These calculated values have been blurred a little, so none is exact

ferroelectric orthorhombic HfO2, H interstitial as a nearest neighbour of one C atom in place of a host O atom / approximate HSE06 / stabilization energy of the pair in C_O(-2) + H_i(-1) → C_O–H_i(-3): -0.25 eV
rutile TiO2 (P42/mnm), F_O substitution / approximate HSE06 (remark: sensitive to the host's soft mode) / +1/0 level relative to the VBM: 3.14 eV
bulk hexagonal BN, B monovacancy adjacent to C occupying one B site / approximate HSE06 / E(0/-1) − E_VBM: 2.33 eV
4H-SiC (P6_3mc), vanadium substituting for silicon complexed with fluorine substituting for carbon / approximate DFT-HSE06 / transition level above valence band (+2/0): 1.51 eV
monoclinic ZrO2 (P21/c), complex of Nb in place of one Zr atom and an O vacancy / approximate HSE06 / +1/0 level relative to the VBM: 3.93 eV
alpha-quartz SiO2, missing O atom beside a C atom occupying an O site / approximate HSE06 (remark: C_O–v_O(+1) has rearranged away from the named sites) / binding energy (positive if they attract) (C_O(+1) + v_O(0) → C_O–v_O(+1)): 3.22 eV
molybdenite (MoS2) (P63/mmc), 1NN complex of one F atom in place of a host S atom with a single S vacancy / approximate HSE06 / E_C − ε(0/-1): 0.52 eV
wurtzite GaN, Mg substituting for Ga paired with Mg on the Ga sublattice at nearest-neighbour distance / approximate HSE06 / complex binding energy, Mg_Ga(-1) + Mg_Ga(-1) → Mg_Ga–Mg_Ga(-2): -0.37 eV
zinc-blende GaP, 1NN complex of O on the P sublattice with the P vacancy / approximate HSE06 (remark: the host may rearrange around O_P–v_P(0); O_P–v_P can rearrange into a lower defect; v_P can rearrange into a lower defect) / equilibrium binding energy at mid-gap: 1.03 eV
rock-salt MgO, F_O-F_O pair / approximate HSE06 / binding energy (positive if they attract) (Fermi level at mid-gap): -0.1 eV
2H-WSe2 (P63/mmc), Re on W's site / approximate HSE06 (remark: the donor level of Re_W is probably too deep) / ε(0/-1) measured down from the conduction band edge: 0.02 eV
β-Ga2O3, Hf substituting for Ga next to substitutional N on the O sublattice / approximate HSE06 / energy released by the reaction Hf_Ga(+1) + N_O(0) → Hf_Ga–N_O(+1): -0.42 eV
alpha-quartz GeO2 (P3121), nearest-neighbour pair of P at a site normally held by Ge and P at a site normally held by Ge / approximate HSE06 (remark: the host may rearrange around P_Ge–P_Ge(0)) / binding energy in the neutral charge state: 1.38 eV
InGaZnO4 (P2/m), Ga_Zn-Ga_Zn complex, an ordered alloy / approximate HSE06 / binding energy (positive if they attract) (Ga_Zn(+1) + Ga_Zn(+1) → Ga_Zn–Ga_Zn(+2)): -0.54 eV
diamond, boron in place of one carbon atom paired with a vacant carbon site / approximate HSE06 / transition level above valence band (+1/0): 1.18 eV
Ta, substitutional Cr on the Ta sublattice diffusing with a Ta vacancy, bcc / approximate r2SCAN / rate-limiting migration barrier (in all three dimensions): 1.27 eV
CaF2, interstitial As atoms in the +3 charge state, fluorite-type / approximate r2SCAN (remark: 3 of the search's elastic bands or relaxations gave no result, which could hide a lower path; r2SCAN's barrier changed by -0.37 eV from the smaller supercell to the larger, so it may not be converged in the cell's size; The lowest form's or the saddle's largest moves, in the smaller cell and then in HSE06, add up to over 0.8 Å, so HSE06's value is less sure) / migration energy (in all three dimensions): 2.2 eV
W (Im-3m), Mn migration by the vacancy mechanism, bcc, on W's site, paired with a vacancy of W / approximate r2SCAN / hopping barrier for long-range diffusion (in all three dimensions): 1.95 eV
w-AlN, one Sc atom in place of a host Al atom as a nearest neighbour of the Ga-on-Al substitution / approximate HSE06 (remark: at or just beyond a band edge in HSE06) / E(0/-1) − E_VBM: 5.83 eV
B4 ZnO, Cl on O's site next to Sn on Zn's site / approximate HSE06 / pair binding energy at total charge +3: -1.45 eV
antiferrodistortive SrTiO3, extra, interstitial H atom beside a V_Sr vacancy / approximate HSE06 (remark: sensitive to the host's soft mode; the perfect host can distort, which the reference lacks; the host may rearrange around v_Sr–H_i(+1); the host may rearrange around v_Sr(0)) / pair binding energy for a Fermi level at the host's own trapped hole's level: 0.7 eV
cubic Y2O3 (Ia-3), N_O-V_Y pair / approximate HSE06 / binding energy (positive if they attract) (N_O(+2) + v_Y(-1) → N_O–v_Y(+1)): 5.44 eV
α-BeO, complex of B replacing a Be atom and a F_O substitution / approximate HSE06 (remark: B_Be–F_O can rearrange into a lower defect) / binding energy (attraction positive) for B_Be(-1) + F_O(0) → B_Be–F_O(-1): 2.45 eV
HfZrO4 (Pc), La in place of one Hf atom paired with substitutional La on the Zr sublattice, an ordered alloy / approximate HSE06 / binding energy of the -2 complex: -0.26 eV